CuAgZn6 (P-6m2); ML-r2SCAN meta-GGA; hydrostatic bulk modulus: 110 GPa